ML estimates for known or invented materials (not calculations).

rhombohedral SrMn(ReO3)2 (R32) by ML-HSE06, on the structure from r²SCAN+U → electronic dielectric constant 6.06
orthorhombic CaSeS4 (Pnma), copper dopant on a calcium site (Cu_Ca) by ML-HSE (remark: further charges may be stable) → acceptor ionization energy (0/-) 1.10 eV
non-crystalline SiLaAlON (19.1 at.% Si, 13.5 at.% La, 4.9 at.% Al, 56.3 at.% O and 6.3 at.% N) by an ML model of a learned potential → mass density (ρ) 4.11 g/cm³
cubic AuBiNi(100) surface (P213) by ML-r²SCAN → ΔE_C* (r2SCAN) 3.77 eV
non-crystalline Ga–In–Ge (32 at.% Ga, 19 at.% In and 49 at.% Ge) by ML-r²SCAN+rVV10 (remark: a learned potential made the glass) → elastic modulus 69 GPa
amorphous SiO2/HfO2 with an oxide layer of 75% Cs and 25% Ti by ML-r²SCAN (remark: a learned potential made the glass; this method failed a lab check; the HfO2 is largely crystalline) → threshold voltage shift ΔVth -1.722 V
rhombohedral Rh3Pt2(0001) surface (R-3m) by ML-r²SCAN → surface formation energy 1.57 J m⁻²
Ge(110) contacted by Cr3Ga by ML-r²SCAN → areal energy density of the interface 1.49 J m⁻²
orthorhombic K2Co3S4 (Ibam) by ML-r²SCAN and HSE06 → electronic dielectric constant 4.87
Sm3GaS6 (Pnnm), (010) surface, from the bulk band edges by ML-r²SCAN (remark: 4f levels left out) → VBM depth below vacuum 6.13 eV
monoclinic PuH2CP2Se6 (C2/m) by ML-r²SCAN → electron effective mass 13.8 m_e
non-crystalline Ge–Sb–Se (19 at.% Ge, 17 at.% Sb and 64 at.% Se) by ML-r²SCAN with HSE06's shift (remark: a learned potential made the glass; this method failed a lab check) → estimated band gap energy by the Tauc method 1.65 eV